A fitted model's guesses for possibly hypothetical materials (not first-principles results)

Compound & Symmetry & Functional & Bulk resistivity at room temperature [μΩ-cm] \\
\hline
lanthanum titanium manganese antimonide LaTi$_{3}$MnSb$_{5}$ & P$\bar{1}$ & ML-r2SCAN & 101 \\